Estimated by a model fitted to DFT

Formula & Functional & Remark & Work of separation [J/m²] \\
\hline
SrSn(010) [Cmcm] deposited on MgWO$_4$(010) [P2/c] & ML-predicted r2SCAN+rVV10 & this method failed a lab check: work of separation & 0.99 \\
InP(111)B [F$\bar{4}$3m] deposited on Mg$_2$Sn(111) [Fm$\bar{3}$m] & ML-predicted r2SCAN+rVV10 & - & 1.34 \\
La$_2$Hf$_2$O$_7$(110) [Fd$\bar{3}$m] deposited on LuNiSb(110) [F$\bar{4}$3m] & ML-predicted r2SCAN+rVV10 & - & 1 \\
Sc$_2$C(0001) [P$\bar{3}$m1] deposited on Co$_2$AlSi$_2$(0001) [P$\bar{3}$m1] & ML-predicted r2SCAN+rVV10 & - & 3.43 \\
Immm Nb3B4(101) on Ibam Ba2ZnAs2(110) & ML-predicted r2SCAN+rVV10 & this method failed a lab check: work of separation & 1.85 \\
Im-3m V(100) on P63/mmc Cd(0001) & ML-predicted r2SCAN+rVV10 & - & 2.31 \\
Fm-3m Co(110) on P3121 GeO2(10-10) & ML-predicted r2SCAN+rVV10 & this method failed a lab check: work of separation & 2.47 \\
InTe(111) [Fm$\bar{3}$m] deposited on As(0001) [R$\bar{3}$m] & ML-predicted r2SCAN+rVV10 & - & 0.41 \\